- ZnPt on amorphous HfO2: ML-r²SCAN (remark: a learned potential made the glass) unrelaxed interfacial separation energy per unit area 1.51 J/m^2
- crystalline Au3Ta on amorphous ZrO2: ML-r²SCAN (remark: a learned potential made the glass) unrelaxed interfacial separation energy per unit area 2.29 J/m^2
- Al3V in contact with amorphous ZrO2: ML-r²SCAN (remark: a learned potential made the glass) unrelaxed interfacial separation energy per unit area 1.94 J/m^2
- LaTl on amorphous Al2O3: ML-r²SCAN (remark: a learned potential made the glass) unrelaxed interfacial separation energy per unit area 2.28 J/m^2
- crystalline CuNb on amorphous Al2O3: ML-r²SCAN (remark: a learned potential made the glass) unrelaxed interfacial separation energy per unit area 2.62 J/m^2
- crystalline W3Zn in contact with amorphous Al2O3: ML-r²SCAN (remark: a learned potential made the glass) unrelaxed interfacial separation energy per unit area 2.42 J/m^2
- largely disordered PbTi in contact with amorphous Al2O3: ML-r²SCAN (remark: a learned potential made the glass) unrelaxed interfacial separation energy per unit area 1.11 J/m^2
- crystalline MoNiN2 on amorphous ZrO2: ML-r²SCAN (remark: a learned potential made the glass) unrelaxed interfacial separation energy per unit area 1.97 J/m^2
- crystalline HfIrC2 on amorphous ZrO2: ML-r²SCAN (remark: a learned potential made the glass) unrelaxed interfacial separation energy per unit area 2.34 J/m^2
- crystalline Sb in contact with amorphous ZrO2, with 2 interfacial O atoms per nm²: ML-r²SCAN (remark: a learned potential made the glass) unrelaxed interfacial separation energy per unit area 1.33 J/m^2
- Ni3Zn in contact with amorphous Al2O3: ML-r²SCAN (remark: a learned potential made the glass) unrelaxed interfacial separation energy per unit area 1.28 J/m^2
- crystalline Pd3V on amorphous SiO2: ML-r²SCAN (remark: a learned potential made the glass) unrelaxed interfacial separation energy per unit area 0.91 J/m^2